Estimated by a model fitted to DFT

estimated r2SCAN+rVV10 predicts that orthorhombic ZrSi (010) deposited on bcc Li (100) has a work of separation of 1.92 J/m2. estimated r2SCAN+rVV10 predicts that K(110) on GeO2(110) (rutile structure) (remark: this method failed a lab check: a work of adhesion's change between two substrates) has a work of separation of 1.15 J/m2. estimated r2SCAN+rVV10 gives Zn (0001)/Li3PO4 (110) (lithiophosphate type) (remark: this method failed a lab check: a work of adhesion's change between two substrates) a work of separation of 0.39 J/m2. estimated r2SCAN+rVV10 predicts that hexagonal ZnS (0001)B deposited on trigonal ZrSe2 (0001) has a work of separation of 0.23 J/m2. estimated r2SCAN+rVV10 gives cubic CoAl2O4 (111) deposited on orthorhombic LaGaO3 (110) a work of separation of 2.8 J/m2. estimated r2SCAN+rVV10 gives hexagonal NbN (10-12) deposited on tetragonal Sn (110) a work of separation of 2.66 J/m2. estimated r2SCAN+rVV10 gives trigonal SrMg2Sb2 (0001) deposited on cubic BaZrO3 (110) a work of separation of 0.99 J/m2. estimated r2SCAN+rVV10 predicts that rhombohedral PdCoO2 (01-12) deposited on α-V2C (010) has a work of separation of 3.52 J/m2. estimated r2SCAN+rVV10 predicts that tetragonal AlInAs2 (001) [zincblende (100)] deposited on orthorhombic PdP2O6 (010) has a work of separation of 0.71 J/m2. estimated r2SCAN+rVV10 predicts that trigonal AgScSe2 (10-12) deposited on rhombohedral SmSI (0001) has a work of separation of 0.28 J/m2. estimated r2SCAN+rVV10 predicts that Pnma SrRuO3(010) on Pm-3m TaIr3(100) has a work of separation of 4.85 J/m2. estimated r2SCAN+rVV10 gives 413 MAX phase AlTi4N3 (0001) deposited on tetragonal Zr2Ni (101) a work of separation of 3.81 J/m2. estimated r2SCAN+rVV10 predicts that cubic MgPd (110) deposited on orthorhombic TlF (100) (remark: this method failed a lab check: work of separation) has a work of separation of 0.72 J/m2. estimated r2SCAN+rVV10 gives I4/mcm CuAl2(211) on P63/mmc Zr2InN(0001) a work of separation of 3.66 J/m2. estimated r2SCAN+rVV10 predicts that Fm-3m Co2FeAl(100) on Pnnm RuAs2(101) (remark: this method failed a lab check: work of separation) has a work of separation of 3.31 J/m2. estimated r2SCAN+rVV10 gives C15 LuIr2 (111) deposited on orthorhombic Ca2Sn (100) (remark: this method failed a lab check: work of separation) a work of separation of 2.57 J/m2. estimated r2SCAN+rVV10 gives Ce (001)/YB6 (111) (calcium hexaboride type) (remark: this method has passed no lab check, and failed one on pairs that react) a work of separation of 2.36 J/m2. estimated r2SCAN+rVV10 gives monoclinic Pt3Si (110) deposited on rhombohedral Ga2O3 (01-12) (remark: this method failed a lab check: work of separation) a work of separation of 2.08 J/m2. estimated r2SCAN+rVV10 predicts that tetragonal V3B2 (201) deposited on body-centered tetragonal In (110) has a work of separation of 2.34 J/m2. estimated r2SCAN+rVV10 gives Pm-3m TaIr3(111) on Cmcm CaPtO3(001) (remark: this method failed a lab check: work of separation) a work of separation of 2.22 J/m2. estimated r2SCAN+rVV10 gives orthorhombic SrGd2O4 (001) deposited on trigonal MgI2 (0001) a work of separation of 0.23 J/m2. estimated r2SCAN+rVV10 gives fcc Au (100) deposited on hexagonal WSe2 (0001) (remark: this method failed a lab check: work of separation) a work of separation of 0.79 J/m2. estimated r2SCAN+rVV10 predicts that cubic LaSn3 (110) deposited on rhombohedral RbErO2 (10-14) (remark: this method failed a lab check: work of separation) has a work of separation of 0.83 J/m2. estimated r2SCAN+rVV10 gives monoclinic Ni3Sn4 (001) deposited on cubic Ba3SnO (100) a work of separation of 1.55 J/m2.